# Output of a DFT surrogate for possibly hypothetical materials

crystal & space group & case & method & remark & result \\
\hline
KInSe$_2$ & I$\bar{4}$2d & - & ML-r²SCAN and r²SCAN+rVV10 & - & static ε$_r$ 9.2 \\
1L-MoSi$_2$N$_4$ contacted by Td-MoTe$_2$ & - & - & ML-r²SCAN+rVV10 & - & energy per unit area to separate the interface into unrelaxed slabs 0.27 J/m^2 \\
CdSTe (Te content 25%)/Al$_{0.125}$Ga$_{0.875}$As$_{0.375}$Sb$_{0.625}$ heterostructure, coherently strained to (001)-oriented InP & - & - & ML-HSE06 + spin-orbit coupling & this method failed a lab check & valence band offset ΔE$_v$ (positive if lower in Al$_{0.125}$Ga$_{0.875}$As$_{0.375}$Sb$_{0.625}$) -1.12 eV \\
Sc2AlSi & Amm2 & (001) surface & ML-r²SCAN & - & E$_{surf}$ 1.09 J/m^2 \\
TiPt$_3$Sb$_5$(11$\bar{3}$) surface & P2$_1$/c & - & ML-RPBE & - & E$_{ads}$(Cl) from RPBE -1.08 eV \\
glassy GeAsSe (atomic ratio Ge:As:Se = 40:20:40) & - & - & ML-r²SCAN+rVV10 & a learned potential made the glass & mass density (ρ) 4.73 g cm⁻³ \\
CaWO4 & F-43m & - & ML-r²SCAN & - & hole effective mass m$_p$* 4.9 m_0 \\
glassy MgAlTiO$_x$ (Mg:Al:Ti = 48:29:23) & - & - & ML-HSE06 & a learned potential made the glass & estimated E$_g$ including tail states 4.57 eV \\